* CuHg2InSe4 in Cm, #8: ML-r²SCAN predicted band gap 0.0 eV
* Fe2CoAl4 in Imm2, #44: ML-r²SCAN predicted band gap 0.0 eV